Estimated by a model fitted to DFT

| Formula | Symmetry | Case | Functional | Remark | Result |
|---|---|---|---|---|---|
| monoclinic hafnium dioxide | P2₁/c, #14 | La–F complex (LaHf–FO) | ML-HSE06 | shallow levels aren't counted | transition level below conduction band (0/-2) 0.09 eV |
| 4H-carborundum | - | Hf–Be complex (HfC–BeSi) | estimated HSE06 | - | binding energy (positive if they attract) (Be_Si(0) + Hf_C(+2) → Be_Si–Hf_C(+2)) 3.63 eV |